Machine-learning estimates for known or invented materials (not simulated directly)

According to ML-r2SCAN, orthorhombic BaCaAuGe₃ [Fmmm] has an absorptive part of the interband relative permittivity at 2 eV of 16.4.
According to ML-r2SCAN, orthorhombic Sc₂AsP [Cmcm] has an absorptive part of the interband relative permittivity at 2 eV of 13.3.
According to ML-r2SCAN, rhombohedral Sc₄Ru₅Sb [R3̄m] has an absorptive part of the interband relative permittivity at 2 eV of 13.9.
At the ML-r2SCAN level, tetragonal CuAu₆Mg [I4/mmm] shows an absorptive part of the interband relative permittivity at 2 eV of 3.56.
According to ML-r2SCAN, Ru5CuGa4 [P4/mmm] has an absorptive part of the interband relative permittivity at 2 eV of 8.7.
At the ML-r2SCAN level, trigonal Pd₂Cu₃Ag [P3̄m1] shows an absorptive part of the interband relative permittivity at 2 eV of 15.1.
At the ML-r2SCAN level, orthorhombic Mg₄PdSi₃ [Pmm2] shows an absorptive part of the interband relative permittivity at 2 eV of 16.6.
At the ML-r2SCAN level, BaPd4Sn2 [I4/mcm] shows an absorptive part of the interband relative permittivity at 2 eV of 10.0.
According to ML-r2SCAN+rVV10, trigonal CaLaI₂ [P3̄m1] has an absorptive part of the interband relative permittivity at 2 eV of 4.40.
According to ML-r2SCAN, Zr2NiAg3As3 [P21/m] has an absorptive part of the interband relative permittivity at 2 eV of 19.7.
According to ML-r2SCAN+rVV10, cubic HgInBi [F4̄3m] has an absorptive part of the interband relative permittivity at 2 eV of 20.6.
At the ML-r2SCAN level, CuFe8 [I4/mmm] shows an absorptive part of the interband relative permittivity at 2 eV of 17.6.
According to ML-r2SCAN, Ba2Mg3Ga [Cmcm] has an absorptive part of the interband relative permittivity at 2 eV of 16.4.
According to ML-r2SCAN, Li2C9Br [P-3m1] has an absorptive part of the interband relative permittivity at 2 eV of 0.84.
According to ML-r2SCAN, tetragonal InCu₉Sn₂ [P4/mmm] has an absorptive part of the interband relative permittivity at 2 eV of 9.5.
According to ML-r2SCAN, LaCu4Ga2 [P42/mnm] has an absorptive part of the interband relative permittivity at 2 eV of 19.1.
At the ML-r2SCAN level, orthorhombic Ba₂CuIn₃ [Fmmm] shows an absorptive part of the interband relative permittivity at 2 eV of 8.3.
At the ML-r2SCAN level, monoclinic Sc₈P₄Se₃ [C2/m] shows an absorptive part of the interband relative permittivity at 2 eV of 5.81.
According to ML-r2SCAN, trigonal Y₃SeO₂ [P3̄m1] has an absorptive part of the interband relative permittivity at 2 eV of 6.21.
According to ML-r2SCAN, hexagonal Ni₂Pd₇ [P6̄2m] has an absorptive part of the interband relative permittivity at 2 eV of 19.2.
According to ML-r2SCAN+rVV10, monoclinic Ba₂Mg₄Ga₂Pb [P2/m] has an absorptive part of the interband relative permittivity at 2 eV of 20.4.
At the ML-r2SCAN level, monoclinic Ta₃Li₃Ga₂ [C2/m] shows an absorptive part of the interband relative permittivity at 2 eV of 20.4.
According to ML-r2SCAN, SNiGe [I41md] has an absorptive part of the interband relative permittivity at 2 eV of 22.9.
At the ML-r2SCAN level, hexagonal Zr₂PtAs₂ [P6₃/mmc] shows an absorptive part of the interband relative permittivity at 2 eV of 19.7.
According to ML-r2SCAN, tetragonal Sc₂RuZn₃ [P4/mmm] has an absorptive part of the interband relative permittivity at 2 eV of 22.7.
According to ML-r2SCAN, Ba2Zn5Si [Cmcm] has an absorptive part of the interband relative permittivity at 2 eV of 15.9.
At the ML-r2SCAN level, triclinic Sc₄CoNi₅SnPb [P1] shows an absorptive part of the interband relative permittivity at 2 eV of 19.7.
At the ML-r2SCAN level, orthorhombic CoNiTa₂ [Cmcm] shows an absorptive part of the interband relative permittivity at 2 eV of 25.3.
According to ML-r2SCAN, monoclinic MgPd₆Ir₂ [C2/m] has an absorptive part of the interband relative permittivity at 2 eV of 23.3.
According to ML-r2SCAN, cubic Sr₈YZr₄Al₃O₂₄ [Fm3̄m] has an absorptive part of the interband relative permittivity at 2 eV of 0.176.
According to ML-r2SCAN, monoclinic Ba₃HfPt₃Rh₉ [C2] has an absorptive part of the interband relative permittivity at 2 eV of 21.8.
According to ML-r2SCAN, monoclinic Ag₅AuS₄ [C2/m] has an absorptive part of the interband relative permittivity at 2 eV of 6.65.